Estimated by a model fitted to DFT

According to ML-estimated r2SCAN+rVV10, P4/mmm FePd(001) on P63mc ZnO(11-20) (remark: this method failed a lab check: work of separation) has a work of separation of 2.64 J/m^2. At the ML-estimated r2SCAN+rVV10 level, NbRh3(100)/Ta2N(0001) shows a work of separation of 6.34 J/m^2. At the ML-estimated r2SCAN+rVV10 level, SiGe(110)/WO3(001) shows a work of separation of 1.07 J/m^2. At the ML-estimated r2SCAN+rVV10 level, Pnma SrCaSi(001) on P42/mnm SnO2(100) shows a work of separation of 2.21 J/m^2.